crystal  symmetry  functional  formation energy [eV per atom]
GdAuCu  Pnma, no. 62  ML-r²SCAN  -0.57
AgAlBi2Se6  Pm-3n, no. 223  ML-r2SCAN+rVV10  -0.30